crystal & space group & functional & modulus of rigidity [GPa] \\
\hline
cubic MgTiRuGe & F-43m & ML-r2SCAN meta-GGA & 51 \\
Cr3GeB4 & Pmmm & ML-r2SCAN meta-GGA & 144 \\
AsTaTe2 & P-6m2 & ML-r2SCAN+rVV10 & 22.7 \\
Ba2Sr13 & P-1 & ML-r2SCAN meta-GGA & 6.0 \\
Ti3IrC4 & I4/mmm & ML-r2SCAN meta-GGA & 180 \\
orthorhombic BaSr2As2 & Imma & ML-r2SCAN meta-GGA & 13.3 \\
orthorhombic MgY2Pt2 & Immm & ML-r2SCAN+rVV10 & 33.2 \\
hexagonal Zr5Sn3Te & P6_3/mcm & ML-r2SCAN meta-GGA & 67 \\